crystal  symmetry  theory  bulk modulus B [GPa]
CaMnCoP2  I-4m2  ML-r2SCAN meta-GGA  57